Values estimated by a neural network

K3Ra2Sr6Ru3O17 in P1; ML-r²SCAN; distance to the next valence band 0.007 eV
C2/m TaTe2(20-1) on Fm-3m In(110); ML-r2SCAN+rVV10; contact potential 0.92 eV
PdFe2Zn2 in C2/m; ML-r²SCAN; interband ε2 (0.5 eV) 53
LiBeAs in P4/nmm, As on Be's site; ML-r2SCAN with HSE06 band edges (remark: further charges may be stable); transition level below conduction band (+1/0) 0.95 eV
Cr4Ru3Pt in Fmm2; ML-r²SCAN; density 10.8 g/cm³
Sr6ErScNiAu in Pm; ML-r²SCAN; wavelength (dip in reflectance) 509 nm
Y3Ni8Ir in R-3m; ML-r²SCAN; cohesive energy 5.14 eV/atom
MgSnVSi4 in Cmcm; ML-r²SCAN; net magnetic moment 0.000 μB/atom
BaY2Ga6 in F-43m; ML-r²SCAN; universal anisotropy index 0.246
In0.1875Al0.6875Ga0.125N/InN interface on a (0001) GaN substrate; ML-HSE06+SOC; predicted second layer's gap 0.75 eV
In4TeC2Se in P212121; ML-r²SCAN; largest longitudinal g 13 mV m/N
SnCa2MgF8 in P-1; ML-r²SCAN; vibrational free energy (100 K) 42.4 meV/atom